Compound	Symmetry	Case	Theory	Remark	Result
NbN2	I4/mmm	-	ML-DFT-r2SCAN	-	E$_{form}$ -0.59 eV/atom
MgCo3MnO8	C2	-	ML-DFT-r2SCAN	-	electron band mass 4.2 m0
amorphous SiO2/HfO2 with an oxide layer of 75% Lu and 25% Na	-	-	ML-DFT-r2SCAN	a learned potential made the glass; this method failed a lab check; the HfO2 is largely crystalline	threshold voltage shift -0.691 V
GaN(0001) with a VP overlayer	-	-	ML-r2SCAN with HSE06 band edges	this method failed a lab check	E$_{c}$ − E$_{F}$ at the interface 1.17 eV
Ba$_{15}$CuO$_{4}$F$_{24}$	Cm	-	ML-PBE0	-	E$_{form}$ -3.60 eV/atom
Hf	P6$_{3}$/mmc	Zr in dilute solid solution	ML-DFT-r2SCAN	-	solution energy relative to the elemental solute 0.12 eV
TlHgSe	C2/m	-	ML-DFT-r2SCAN	-	E$_{form}$ -0.30 eV/atom
Zr12In3Sb	Pmmm	neutral Sb vacancy, Sb-rich	ML-DFT-r2SCAN	-	defect formation energy 4.43 eV
TaNb4Pt	P2/m	-	ML-DFT-r2SCAN	-	predicted band-gap energy 0.00 eV
amorphous Zr55La35Nb10 oxide	-	-	ML-r2SCAN+rVV10	a learned potential made the glass	formation energy -3.64 eV/atom
amorphous strontium-arsenic-antimony-selenium (39 at.% Sr, 15 at.% As, 10 at.% Sb and 36 at.% Se)	-	-	ML-r2SCAN+rVV10	a learned potential made the glass	formation energy -1.28 eV/atom
SrCeO2I	Cmcm	(170) surface	ML-r2SCAN+U	-	specific surface energy 0.54 J/m²
As2 Lu1 Rb3	Ibam, No. 72	-	ML-r2SCAN+rVV10	-	hole effective mass 0.93 m0
amorphous Te54Mo46 oxide	-	-	ML-r2SCAN+rVV10	a learned potential made the glass	modulus of elasticity 46.0 GPa
NaTa$_{0.25}$Sb$_{0.75}$O$_{3}$–YInO$_{3}$ heterointerface on a (001) KNbO$_{3}$ substrate	-	-	an ML model of a dielectric-dependent hybrid with spin–orbit coupling	this method failed a lab check	conduction band offset E$_{c}$(YInO$_{3}$) − E$_{c}$(NaTa$_{0.25}$Sb$_{0.75}$O$_{3}$) 1.86 eV
Mg$_{3}$HgO$_{4}$	Cmmm	F atom occupying an O lattice site (F$_\text{O}$)	ML-DFT-HSE06	further charges may be stable	(1+/0) CTL above the VBM 2.14 eV
ZnGa$_{2}$HfS$_{6}$	P$\bar{3}$m1	-	ML-DFT-r2SCAN	-	modulus of rigidity 18.0 GPa
YCd2AsSe2	R3m	-	ML-DFT-HSE06	-	predicted band-gap energy 1.54 eV
monoclinic Zn$_{2}$V$_{2}$O$_{7}$(110) on orthorhombic Sn$_{2}$S$_{3}$(001)	-	-	ML-r2SCAN+rVV10	this method failed a lab check	separation work 0.35 J/m²
BaZn$_{2}$O$_{3}$	Immm	N atom occupying an O lattice site (N$_\text{O}$), growth conditions giving the lowest defect formation energy	ML-r2SCAN with HSE06 band edges	further charges may be stable	defect formation energy at mid-gap 2.16 eV
face-centered cubic Au	-	Ru in dilute solid solution	ML-DFT-r2SCAN	-	solution energy relative to the elemental solute 1.41 eV
LaPdSn$_{3}$Si	I4mm	-	ML-DFT-r2SCAN	-	intraband plasma frequency 3.96 eV
Ba$_{2}$Ga$_{3}$Ge(11$\bar{2}$1) slab	P3m1	-	ML-BEEF-vdW, on RPBE's structures	-	O adsorption energy (BEEF-vdW) -1.46 eV
N$_{13}$H$_{5}$Cl$_{5}$O$_{2}$	P2$_{1}$	-	ML-r2SCAN+rVV10	-	hole effective mass 13.1 m0
Eu2VO4	I4/mmm	-	ML-DFT-r2SCAN	-	bulk modulus B 160 GPa
Ti$_{20}$H$_{28}$N$_{6}$O$_{6}$S$_{2}$	P$\bar{1}$	-	ML-DFT-HSE06	-	predicted band-gap energy 0.14 eV
YGa$_{3}$N$_{4}$	Cm	-	ML-DFT-r2SCAN	-	optical permittivity ε$_{opt}$ 5.90
Ag$_{3}$HgBr$_{3}$(3 0 1) slab	C2/m	-	ML-r2SCAN+rVV10	-	ionisation energy 5.97 eV
K$_{2}$Ca$_{2}$IrO$_{6}$	C2/m	O interstitial (O$_\text{i}$), growth conditions giving the lowest defect formation energy	ML-r2SCAN with HSE06 band edges	further charges may be stable	defect formation energy at mid-gap 1.84 eV
C$_{7}$H$_{7}$FO$_{4}$	P3$_{1}$	-	ML-r2SCAN+rVV10	-	electron band mass 6.8 m0
Ge$_{2}$TeSe	Pm	Ga atom occupying a Ge lattice site (Ga$_\text{Ge}$)	ML-DFT-HSE06	further charges may be stable	(0/1-) CTL above the VBM 0.00 eV
Cd2GeBr6	P-31m	-	ML-r2SCAN+rVV10	-	electron band mass 0.45 m0